Machine-learning estimates for materials that may not exist (not simulated directly):

tetragonal ZrO$_2$ (001) on top of VFeSb (100) / ML-r²SCAN+rVV10 / shortest film–substrate distance: 1.86 Å
Pa32Ta16Ge15S [P-31c] / ML-r²SCAN+rVV10 / imaginary part of the interband dielectric function at 1.5 eV: 33.1
Ti$_4$NiRh$_2$Pd [R$\bar{3}$m] / ML-r²SCAN / square root of the mean-square Fermi velocity: 2.96 ×10⁵ m/s
Ca$_6$IrAu$_2$ [P2$_1$/c] / ML-r²SCAN / dip reflectance: 45.6 %
AgBeN [P63/mmc] / ML-r²SCAN / electron effective mass along c: 0.36 m₀
ordered ZnSiSb$_{1.5}$P$_{0.5}$ [C2] / ML-r²SCAN+rVV10 and r²SCAN / highest longitudinal-optic (LO) polar mode frequency: 425 1/cm
LaYInGa [P4mm] / ML-r²SCAN / reflectance at 650 nm: 61.5 %
Ca$_6$RuGa$_2$ [P$\bar{6}$2m] / ML-r²SCAN / Poisson's coefficient ν: 0.273
NaHf$_5$Mn$_6$Ge$_7$ [R$\bar{3}$m] / ML-r²SCAN / resistivity–mean free path product along the best axis: 29.4 ×10⁻¹⁶ Ω m²
Ag$_4$HfTe$_4$ [I$\bar{4}$2m] / ML-r²SCAN+rVV10 and r²SCAN / maximum energy harvesting figure of merit: 0.30 GPa
Hf3Al11Ga3Ag2 [Immm] / ML-r²SCAN / density: 6.48 g/cm3
HfRu (110) on top of RbTbS$_2$ (10$\bar{1}$4) / ML-r²SCAN+rVV10 / shortest film–substrate distance: 2.51 Å
LaMg$_9$Si$_4$Pd$_{14}$ [P$\bar{3}$m1] / ML-r²SCAN / modulus of elasticity in tension: 95 GPa
Zr$_4$NbIn$_4$Rh [I4/m] / ML-r²SCAN / net magnetization: 0.000 μB per atom
MgNbS$_2$ [P6$_3$/mmc] / ML-r²SCAN / vibrational Helmholtz energy A$_{vib}$ at 200 K: 34.8 meV atom⁻¹
TmWB$_4$ [Pbam] / ML-r²SCAN / max. phonon frequency: 901 1/cm
SrMnPdSn$_2$ [I$\bar{4}$m2] / ML-r²SCAN / stiffness matrix element C$_{44}$: 30.5 GPa
Ba2Ga2SiO7 [P21] / ML-r²SCAN / largest thin-film piezoelectric coefficient e$_{31}$,f: 0.184 C/m²
In2Ga3Sc [Cm] / ML-r²SCAN / stiffness matrix element C$_{11}$: 96 GPa
amorphous Si$_{0.82}$Zr$_{0.15}$Al$_{0.03}$O$_{0.871}$N$_{0.742}$ / ML-r²SCAN+rVV10 (remark: a learned potential made the glass) / mean cation coordination number: 4.25
Zn$_3$SiO$_5$ [P$\bar{4}$3m] / ML-r²SCAN / Δn: 0.003
Mg$_4$CoP [Immm] / ML-r²SCAN / lowest Drude plasma frequency: 1.47 eV
CaFeO(PO$_4$) [P2$_1$2$_1$2$_1$] / ML-r²SCAN+U shifted to the HSE06 gap / n at 589 nm: 1.90
CsNO3 [R3m] / ML-r²SCAN / max. phonon frequency: 1477 1/cm